{"formula": "Ni₄Rh₃Zn", "sg": "P4/mmm, no. 123", "xc": "ML-r²SCAN", "elastic constant (C11) [GPa]": 311}
{"formula": "Cr₂HfMgSe₆", "sg": "R3, no. 146", "xc": "ML-r²SCAN", "elastic constant (C11) [GPa]": 127}
{"formula": "SrCa4Zn", "sg": "P4/mmm", "xc": "ML-r²SCAN", "colour CIELAB (L*)": 87}
{"formula": "CdH₂₄Pu₄Sb₂Zn₂", "sg": "P-4m2, no. 115", "xc": "ML-r²SCAN", "permittivity at 633 nm (ε1)": 4}